compound  symmetry  functional  minimum Drude plasma frequency over polarization directions [eV]
orthorhombic InZn2SrGe  Imm2, orthorhombic  ML-r2SCAN  2.45
tetragonal Hf5Cr5Cu8SbPt  P4/mmm, tetragonal  ML-r2SCAN  1.37
Ga2Co3  R-3m  ML-r2SCAN  4.63
tetragonal InPtMg2La  I4mm, tetragonal  ML-r2SCAN  4.31
Cu3Ni  P42/mnm  ML-r2SCAN  5.81
tetragonal Bi3AuRh4Sr2  P-4m2, tetragonal  ML-r2SCAN+rVV10  2.57
LaY4Al3V5Ru  P-4m2  ML-r2SCAN  1.29
tetragonal ScTh8Y3N12  P4mm, tetragonal  ML-r2SCAN  4.37
PdIn4  I4/mmm  ML-r2SCAN  6.84
orthorhombic Ca2La2MgSi6Sn  Fmmm, orthorhombic  ML-r2SCAN  2.08
Ba6Sb3N2  I4/mmm  ML-r2SCAN  0.64
Ba6Ag5Bi  Immm  ML-r2SCAN  2.25
Sr2Pd3La4  I4/mmm  ML-r2SCAN+rVV10  1.79
hexagonal SbOsP  P-62m, hexagonal  ML-r2SCAN  1.66
Nd2SmNi7P6Rh2  I4/mmm  ML-r2SCAN  2.68
hexagonal Al21Y15Si8Ge  P63mc, hexagonal  ML-r2SCAN  1.91
LaNiZnSbAs  P4/nmm  ML-r2SCAN  1.69
tetragonal In8IrCe2  P4/mmm, tetragonal  ML-r2SCAN  2.35
orthorhombic Mn4MoTa5  Pbca, orthorhombic  ML-r2SCAN  3.86
orthorhombic Zn3Co2Ca  C222, orthorhombic  ML-r2SCAN  1.68
monoclinic ordered ZrGe0.75Si0.25  Pm, monoclinic  ML-r2SCAN  2.25
TmCu2In  Fm-3m  ML-r2SCAN  5.02
monoclinic AlAgBa2  P21/m, monoclinic  ML-r2SCAN  1.21
trigonal Pd2BaSrP2  P-3m1, trigonal  ML-r2SCAN  0.78
tetragonal NiGa3Mg4  P4/mmm, tetragonal  ML-r2SCAN  7.03
monoclinic Ti4AsTe5  C2/m, monoclinic  ML-r2SCAN  1.29
tetragonal Ni2CoInTeSe2  P4mm, tetragonal  ML-r2SCAN  1.75
BaPt4Ru  P6/mmm  ML-r2SCAN  2.77
orthorhombic Ag3Ga9Y2La  Cmcm, orthorhombic  ML-r2SCAN  2.59
orthorhombic Cu3Sr2Ge5  Ibam, orthorhombic  ML-r2SCAN  2.92
Ti3Ni2Cr3  P2  ML-r2SCAN  1.68
monoclinic Ga3Pt2Ni2Si  Cm, monoclinic  ML-r2SCAN  4.22